Values estimated by a neural network for known or invented materials (not calculations).

tetragonal Al2SnB2O6F2 (No. 141), Si_{B} defect
functional: ML-hybrid DFT (HSE06)
remark: further charges may be stable
ε(1+/0) − Ev: 2.46 eV

rhombohedral VB3 (No. 166), neutral Vac_{B} defect, B-rich growth conditions
functional: ML-DFT (r2SCAN)
E_form: 1.88 eV

hexagonal YCu2Cs2Te4 (No. 174)
functional: ML-hybrid DFT (HSE06)
estimated energy band gap: 0.00 eV

hexagonal Ga4MgCa (No. 187)
functional: ML-DFT (r2SCAN)
G-modulus: 33.7 GPa

OsO3Sn8 (Pm-3m), (111) surface
functional: ML-DFT (r2SCAN)
energy of adsorption of OOH (r²SCAN meta-GGA): 3.31 eV

SrCa2P2 (P-3m1), Tm on Ca's site
functional: ML-hybrid DFT (HSE06)
remark: further charges may be stable; 4f levels left out
ε(1+/0) − Ev: 2.29 eV

La2CoPtO6 (R-3)
functional: ML-r²SCAN+U
effective mass of electrons: 2.27 m0

triclinic OsCu11Sb4 (010) (No. 1)
functional: an ML model of the study of adsorption in HSE06 (starting from r²SCAN's structures)
Ead of F using HSE06: -0.06 eV

monoclinic BaGeSiS4 (No. 11), As_{Ge} defect
functional: ML-r²SCAN+rVV10 with HSE06 band edges
remark: further charges may be stable
ε(1+/0) − Ev: 1.93 eV

cubic MnRh2Ge (110) (No. 225)
functional: ML-RPBE
Ead of C using RPBE: 2.31 eV

melt-quenched amorphous SiO2–TiO2 (88 mol% SiO2, 12 mol% TiO2)
functional: ML-DFT (r2SCAN)
remark: a learned potential made the glass
energy of formation per atom: -2.94 eV per atom

InxAl1−xP (x = 0.25)/In0.375Ga0.625As0.3125P0.6875 interface, pseudomorphic on GaAs(001)
functional: ML-HSE06 with spin–orbit coupling
remark: this method failed a lab check
valence band offset Ev(first layer) − Ev(second layer): -0.55 eV